Surrogate-model predictions

formula & theory & remark & result \\
\hline
HfTe₂(0001) grown on Bi(0001) & ML-r2SCAN+rVV10 & - & separation work 0.34 J m⁻² \\
Cu₃VS₄(110) grown on LaFeO₃(100) & ML-r2SCAN+rVV10 & - & separation work 1.01 J m⁻² \\
KCuO₂(110) grown on cubic ZrO₂(111) & ML-r2SCAN+rVV10 & - & separation work 0.35 J m⁻² \\
Cr(110) coating on fluorite-structured PbF₂(111) & ML-r2SCAN+rVV10 & this method failed a lab check: a work of adhesion's change between two substrates & ideal work of separation (W_sep) 1.3 J m⁻² \\
YPt₂(111) grown on Cu(111) & ML-r2SCAN+rVV10 & - & separation work 3.12 J m⁻² \\
Ag(110) grown on ScTaO₄(010) & ML-r2SCAN+rVV10 & this method failed a lab check: work of separation & separation work 0.7 J m⁻² \\
P-31m Ta2N(11-2-1) on P42/mnm IrO2(101) & ML-r2SCAN+rVV10 & - & separation work 4.85 J m⁻² \\
Ta₂Se₃(101̄) grown on SrF₂(110) & ML-r2SCAN+rVV10 & this method failed a lab check: work of separation & separation work 0.29 J m⁻² \\
HfIr₃(100) grown on Sr₂PdO₃(001) & ML-r2SCAN+rVV10 & this method failed a lab check: work of separation & separation work 1.57 J m⁻² \\
Al(110) grown on TlInSe₂(100) & ML-r2SCAN+rVV10 & this method failed a lab check: work of separation & separation work 0.5 J m⁻² \\
Ni₃P(100) grown on TiIr₃(100) & ML-r2SCAN+rVV10 & - & separation work 4.44 J m⁻² \\
V(100) grown on AuSn₄(110) & ML-r2SCAN+rVV10 & - & separation work 3.13 J m⁻² \\
TmIn₃(100) grown on ScPdSb(100) & ML-r2SCAN+rVV10 & this method failed a lab check: work of separation & separation work 2.12 J m⁻² \\
CuMnAs(001) grown on YN(100) & ML-r2SCAN+rVV10 & this method failed a lab check: work of separation & separation work 1.78 J m⁻² \\
Ag₂F(011̄1) grown on PtGeSe(010) & ML-r2SCAN+rVV10 & this method failed a lab check: work of separation & separation work 1.02 J m⁻² \\
Pm-3m ThRh3(111) on Pm-3m VTc(110) & ML-r2SCAN+rVV10 & - & separation work 4.49 J m⁻² \\
P6/mmm ZrB2(10-11) on Pm-3m BaSnO3(100) & ML-r2SCAN+rVV10 & this method failed a lab check: work of separation & separation work 2.38 J m⁻² \\
P63/mmc Tm(0001) on R32 Ni3Se2(10-11) & ML-r2SCAN+rVV10 & - & separation work 3.15 J m⁻² \\
Cu(110) grown on BaMoO₄(112) & ML-r2SCAN+rVV10 & this method failed a lab check: work of separation & separation work 0.84 J m⁻² \\
Au(001) on PtSi(011) (MnP structure) & ML-r2SCAN+rVV10 & this method has passed no lab check, and failed one on pairs that react & ideal work of separation (W_sep) 2.45 J m⁻² \\
Re(101̄0) grown on PtGe(011) & ML-r2SCAN+rVV10 & - & separation work 3.15 J m⁻² \\
Ti₂GaN(0001) grown on Os(0001) & ML-r2SCAN+rVV10 & - & separation work 5.84 J m⁻² \\
R-3 Mo3Te4(10-11) on Cmmm Nb5B6(010) & ML-r2SCAN+rVV10 & - & separation work 2.55 J m⁻² \\
Fm-3m Ir2P(100) on Pm-3m RbGeI3(100) & ML-r2SCAN+rVV10 & this method failed a lab check: work of separation & separation work 1.5 J m⁻² \\